Machine-learning estimates for known or invented materials.

| Crystal | Symmetry | System | Theory | Remark | Result |
|---|---|---|---|---|---|
| tetragonal Nb$_2$O | P4/nmm, No. 129 | O–Nb antisite pair, charge: 0 | ML-r²SCAN+rVV10 | - | antisite pair formation energy (nearby sites) 5.3 eV |
| a-SiO$_2$–ZrO$_2$–ZnO–La$_2$O$_3$ (63.3 mol% SiO$_2$, 23.5 mol% ZrO$_2$, 11.2 mol% ZnO, 2 mol% La$_2$O$_3$) | - | - | ML-r²SCAN+rVV10 | a learned potential made the glass | density ρ 3.4 g/cm³ |
| Si(110) with a NbTe$_2$ overlayer | - | - | ML-r2SCAN meta-GGA | - | interface energy 0.9 J m-2 |
| hexagonal Hg$_7$H$_{12}$Cl$_2$ | P-6, No. 174 | - | ML-HSE06 hybrid DFT | - | electronic contribution to the dielectric constant 5.0 |
| Cu4CdZnP16 | P-1 | - | ML-r²SCAN+rVV10 | - | bulk modulus B 83 GPa |
| In$_x$Al$_{1-x}$As (x = 0.4375)/Al$_{0.875}$Ga$_{0.125}$As$_{0.625}$Sb$_{0.375}$ heterojunction, (001) orientation, at the in-plane lattice constant of InP | - | - | ML-HSE06 with spin–orbit coupling | this method failed a lab check | electron barrier from In$_{0.4375}$Al$_{0.5625}$As into Al$_{0.875}$Ga$_{0.125}$As$_{0.625}$Sb$_{0.375}$ 0.3 eV |
| tetragonal BaTiO$_3$(100) contacted by hexagonal Ti$_2$AlC(0001) | - | - | ML-r²SCAN+rVV10 with HSE06 band edges | this method failed a lab check | electron barrier height 0.1 eV |
| Ta$_{0.7}$In$_{0.3}$O$_{2.2}$/GaAs | - | - | ML-r²SCAN with hybrid band edges | a learned potential made the glass; this method failed a lab check | conduction-edge offset (Ta$_{0.7}$In$_{0.3}$O$_{2.2}$ relative to GaAs) 1.0 eV |
| AuLa gate on SiO$_2$ | - | - | ML-r2SCAN meta-GGA | a learned potential made the glass | unrelaxed work of adhesion 2.0 J m-2 |
| interface between Sc(0001) and W$_2$C(101) | - | - | ML-r²SCAN+rVV10 | this method failed a lab check | work of separation W$_{sep}$ 4.5 J m-2 |
| trigonal Y$_3$Ac$_6$LiSe$_{14}$ | P3, No. 143 | - | ML-r2SCAN meta-GGA | - | E$_{form}$ -2.3 eV atom⁻¹ |
| Ag3CdTe3 | C2/m | - | ML-DFT (PBEsol) | - | bulk modulus B 40 GPa |
| HfRh | P4/nmm | (001) surface | ML-r²SCAN+rVV10 | - | WF 4.4 eV |
| orthorhombic ordered La$_2$Sn$_{0.25}$Ge$_{0.75}$S$_5$ | Cmm2, No. 35 | - | ML-r2SCAN meta-GGA | - | bulk modulus B 59 GPa |
| orthorhombic MnCd$_{14}$CuO$_{16}$ | Pmmm, No. 47 | - | ML-r²SCAN+U | - | shear modulus μ 50 GPa |
| Rb4W6O12(TeO6)(TeO3)2 | P-4 | - | ML-r2SCAN meta-GGA | - | CBM effective mass 5 m₀ |
| trigonal Nb$_4$Sr$_5$O$_{15}$ | P-3m1, No. 164 | - | ML-HSE06 hybrid DFT | without LO-TO splitting | ω$_{max}$(Γ) 889 cm-1 |
| rhombohedral Ti$_2$Te$_2$S | R-3m, No. 166 | - | ML-r²SCAN+rVV10 | - | E$_{form}$ -1.1 eV atom⁻¹ |
| Al10 As10 Bi1 Cs3 | F-43m | - | ML-r²SCAN+rVV10 | - | E$_{form}$ -0.6 eV atom⁻¹ |
| Ca2Mg7Al12Ni12Sn3 | P-1 | - | ML-r2SCAN meta-GGA | - | unscreened plasma frequency 3.4 eV |
| K9Sc3B2Te6Se6 | I41/amd | - | ML-r2SCAN meta-GGA | - | CBM effective mass 2.1 m₀ |
| GaN(0001) with a RhSn overlayer | - | - | ML-r2SCAN meta-GGA | - | interface energy 1.7 J m-2 |
| monoclinic V$_2$TiC$_2$ | C2/m, No. 12 | - | ML-r2SCAN meta-GGA | - | predicted bandgap energy 0.0 eV |
| interface between AgMg(110) and α-cristobalite-type SiO$_2$(001) | - | - | ML-r²SCAN+rVV10 with HSE06 band edges | - | electron barrier height 2.7 eV |